Surrogate-model predictions

{"formula": "4H-SiC", "sg": "P63mc", "case": "O at a site normally held by C directly beside Cl at a site normally held by C", "xc": "ML-estimated HSE06", "remark": "shallow levels aren't counted", "ε(0/-1) referenced to the valence band edge [eV]": 2.83}
{"formula": "polar orthorhombic HfO2", "case": "1NN complex of a single N atom replacing O with a single I atom replacing O", "xc": "surrogate HSE06", "binding energy (positive if they attract) (between neutral defects) [eV]": 3.79}